Rough figures, taken from calculations and perturbed at random

compound  symmetry  system  functional  remark  result
monoclinic ZrO2  -  1NN complex of Y on the Zr sublattice with Ti at a site normally held by Zr  approximate HSE06  -  neutral complex dissociation energy 0.21 eV
wurtzite AlN  -  C atom occupying a N site  approximate HSE06  -  transition level below conduction band (+1/0) 5.77 eV
InGaZnO4  P2/m  Hf substituting for In paired with Li replacing a Zn atom, an ordered alloy  approximate HSE06  -  energy lowering upon pairing, Hf_In(+1) + Li_Zn(-1) → Hf_In–Li_Zn(0) 0.51 eV
GeO2  P3121  N hopping via vacancies, α-quartz, on O's site, paired with a vacancy of O, charge -1  approximate HSE06  At the highest saddle the closed shell isn't the lowest electronic state  energy barrier for diffusion (excluding formation) (in all three dimensions) 3.67 eV